Surrogate-model predictions

[ML-r2SCAN+rVV10] P63/mmc Cr2AlC(0001) on C2/m Nb6C5(11-1): work of separation W_sep = 4.13 J/m2
[ML-r2SCAN+rVV10] Fm-3m Ir(110) on P42/n Hf3Ge(110): work of separation W_sep = 6.71 J/m2
[ML-r2SCAN+rVV10] MgGeP₂ (001) [I4̄2d]/FeSe₂ (101) [Pnnm] stack: work of separation W_sep = 1.28 J/m2
[ML-r2SCAN+rVV10] InNbO₄ (010) [P2/c]/ZnO₂H₂ (001) [P2₁2₁2₁] stack: work of separation W_sep = 1.73 J/m2
[ML-r2SCAN+rVV10] I41/amd Sn(101) on Fm-3m ThN(111): work of separation W_sep = 2.6 J/m2
[ML-r2SCAN+rVV10] Pm-3m SrZrO3(110) on Fm-3m SnF3(100): work of separation W_sep = 1.34 J/m2
[ML-r2SCAN+rVV10] Fm-3m YH2(111) on C2/m NbAs2(20-1): work of separation W_sep = 2.12 J/m2
[ML-r2SCAN+rVV10] MoO₂ (101̄) [P2₁/c]/NbSb₂ (101̄) [C2/m] stack: work of separation W_sep = 1.08 J/m2
[ML-r2SCAN+rVV10] PbF₂ (110) [Fm3̄m]/Cu₂WS₄ (001) [I4̄2m] stack: work of separation W_sep = 0.24 J/m2
[ML-r2SCAN+rVV10] C2/m SrBi2O4(100) on P-4m2 InGaAs2(100) [zincblende (110)]: work of separation W_sep = 0.63 J/m2
[ML-r2SCAN+rVV10] SiTe₂ (0001) [P3̄m1]/In (101) [I4/mmm] stack: work of separation W_sep = 0.72 J/m2
[ML-r2SCAN+rVV10] Pm-3m Ba3SnO(100) on Fm-3m BaTe(100) (remark: this method failed a lab check: work of separation): work of separation W_sep = 0.66 J/m2
[ML-r2SCAN+rVV10] Nb₂O₅ (100) [C2/c]/TeO₃ (0001) [R3̄c] stack: work of separation W_sep = 1.85 J/m2
[ML-r2SCAN+rVV10] NbGe₂ (0001) [P6₂22]/GaAsO₄ (0001) [P3₁21] stack (remark: this method failed a lab check: work of separation): work of separation W_sep = 2.11 J/m2
[ML-r2SCAN+rVV10] Ti₅Si₃ (101̄0) [P6₃/mcm]/LaAlO₃ (112̄0) [R3̄c] stack (remark: this method failed a lab check: work of separation): work of separation W_sep = 2.42 J/m2
[ML-r2SCAN+rVV10] MgB₂ (101̄1) [P6/mmm]/CoSn₂ (110) [I4/mcm] stack: work of separation W_sep = 1.66 J/m2
[ML-r2SCAN+rVV10] Cr₂AlC (101̄0) [P6₃/mmc]/LaGa₂ (0001) [P6/mmm] stack: work of separation W_sep = 1.94 J/m2
[ML-r2SCAN+rVV10] TbTe (100) [Fm3̄m]/Mg₃Nb₆O₁₁ (011̄2) [P3̄m1] stack (remark: this method failed a lab check: work of separation): work of separation W_sep = 1.3 J/m2
[ML-r2SCAN+rVV10] TiGa₃ (112) [I4/mmm]/Y₂Si₂O₇ (110) [C2/m] stack (remark: this method failed a lab check: work of separation): work of separation W_sep = 0.92 J/m2
[ML-r2SCAN+rVV10] BaTe₂ (112) [I4/mcm]/CaO (100) [Fm3̄m] stack: work of separation W_sep = 0.48 J/m2
[ML-r2SCAN+rVV10] Pbcn V2C(010) on F-43m BN(111)B (remark: this method failed a lab check: work of separation): work of separation W_sep = 4.48 J/m2
[ML-r2SCAN+rVV10] Pnma Ni2Si(100) on P-62m Pt2Ge(10-10): work of separation W_sep = 4.05 J/m2
[ML-r2SCAN+rVV10] BeSiN₂ (010) [Pna2₁]/Ca₂Ge (100) [Pnma] stack: work of separation W_sep = 1.78 J/m2
[ML-r2SCAN+rVV10] Mo (110) on a TiAl-terminated Ti₃AlN (111) substrate (remark: this method has passed no lab check, and failed one on pairs that react): work of separation W_sep = 5.15 J/m2
[ML-r2SCAN+rVV10] Mo₂C (010) [Pbcn]/CaMgC₂O₆ (101̄4) [R3̄] stack (remark: this method failed a lab check: work of separation): work of separation W_sep = 1.21 J/m2
[ML-r2SCAN+rVV10] SrTl (111) [Pm3̄m]/ZnSnF₆ (011̄2) [R3̄] stack (remark: this method failed a lab check: work of separation): work of separation W_sep = 2.77 J/m2
[ML-r2SCAN+rVV10] FePt (001) [P4/mmm]/SrN₂O₆ (100) [Pa3̄] stack (remark: this method failed a lab check: work of separation): work of separation W_sep = 3.81 J/m2
[ML-r2SCAN+rVV10] Ti₂AlC (0001) [P6₃/mmc]/CuInO₂ (112̄0) [R3̄m] stack (remark: this method failed a lab check: work of separation): work of separation W_sep = 4.13 J/m2
[ML-r2SCAN+rVV10] Fm-3m Rb2PbCl6(111) on P63/mmc CaIn2P2(0001): work of separation W_sep = 1.88 J/m2
[ML-r2SCAN+rVV10] Ta₂AlC (0001) [P6₃/mmc]/CuGaS₂ (101) [I4̄2d] stack (remark: this method failed a lab check: work of separation): work of separation W_sep = 2.88 J/m2
[ML-r2SCAN+rVV10] ThO₂ (111) [Fm3̄m]/MgO₂H₂ (0001) [P3̄m1] stack: work of separation W_sep = 0.58 J/m2
[ML-r2SCAN+rVV10] Fm-3m Pb(100) on P-6m2 NbN(10-10): work of separation W_sep = 0.98 J/m2